{"compound": "Ho6FeSi2S14", "space_group": "P3", "method": "ML-DFT-r2SCAN", "vibrational free energy F_vib at T = 200 K [meV per atom]": 20.7}
{"compound": "Y3ScS6", "space_group": "R-3", "system": "(21-34) surface, from the bulk band edges", "method": "ML-DFT-HSE06", "CBM depth below vacuum [eV]": 2.84}
{"compound": "Ta2V3W6", "space_group": "C2/m", "method": "ML-DFT-r2SCAN", "magnetic moment per atom [μ_B/atom]": 0.000}
{"compound": "In2SiCl3", "space_group": "C2/m", "method": "ML-r2SCAN+rVV10", "hole DOS effective mass [m₀]": 1.36}
{"compound": "ZnInCu4Ir4", "space_group": "P2/m", "method": "ML-DFT-r2SCAN", "minimum plasma frequency [eV]": 3.26}
{"compound": "PaBi3Pt3O11", "space_group": "P6mm", "method": "ML-DFT-r2SCAN", "imaginary part of the interband dielectric function at 1.25 eV": 2.68}
{"compound": "CaZnFe2O5", "space_group": "Pbam", "method": "ML-r2SCAN+U shifted to the HSE06 gap", "ν_d": 15.7}
{"compound": "rhombohedral Gd6UO12", "method": "ML-r2SCAN and HSE06", "ΣI_IR [km/mol]": 17176}
{"compound": "Ca2ScBe26Bi2", "space_group": "Pm", "method": "ML-r2SCAN+rVV10", "total DOS at the Fermi energy calculated with SOC [per eV per atom]": 0.184}
{"compound": "La4NS3Cl3", "space_group": "P63mc", "method": "ML-DFT-r2SCAN", "polaron mass for holes [m₀]": 3.57}
{"compound": "LiSiI2", "space_group": "P4/mmm", "method": "ML-r2SCAN+rVV10", "m_n* parallel to the (001) plane [m₀]": 0.240}
{"compound": "Al5Mg2B4", "space_group": "Cm", "method": "ML-DFT-r2SCAN", "cohesive energy including spin-orbit coupling [eV per atom]": 4.28}
{"compound": "Ca(SeH)I", "space_group": "P63mc", "method": "ML-r2SCAN + SOC", "r2SCAN+SOC band gap [eV]": 3.76}
{"compound": "K2TeO4", "space_group": "P21/c", "method": "ML-DFT-r2SCAN", "cohesive energy E_c [eV per atom]": 3.73}
{"compound": "ScAg", "space_group": "Pm-3m", "method": "ML-DFT-r2SCAN", "imaginary part of the interband dielectric function at 3 eV": 7.64}
{"compound": "ScZn11", "space_group": "Pm-3m", "method": "ML-DFT-r2SCAN", "Poisson's ratio ν": 0.279}
{"compound": "SrGdPd", "space_group": "Cmcm", "method": "ML-r2SCAN+rVV10", "unscreened Drude plasma frequency ħω_p [eV]": 3.04}
{"compound": "MnAl2Mg", "space_group": "Cmcm", "method": "ML-DFT-r2SCAN", "elastic modulus [GPa]": 131}
{"compound": "Sr3Cu2Ge4", "space_group": "C2/m", "method": "ML-DFT-r2SCAN", "Debye temperature T_D [K]": 306}
{"compound": "Fm-3m NaBr(100) on R-3m SrCN2(01-12)", "method": "ML-r2SCAN+rVV10", "shortest distance across the interface [Å]": 2.46}
{"compound": "C9H6N2S", "space_group": "I41/acd", "method": "ML-DFT-HSE06", "predicted minimum direct band gap [eV]": 3.34}
{"compound": "In2Ag4Zn", "space_group": "Immm", "method": "ML-DFT-r2SCAN", "imaginary relative permittivity (2nk) at 633 nm": 14.5}
{"compound": "Rb2YUTe4", "space_group": "P2/m", "method": "ML-r2SCAN+rVV10", "C44 [GPa]": 22.7}
{"compound": "NbCrRh2", "space_group": "P4/mmm", "method": "ML-DFT-r2SCAN", "ε_1 at 633 nm": 4.6}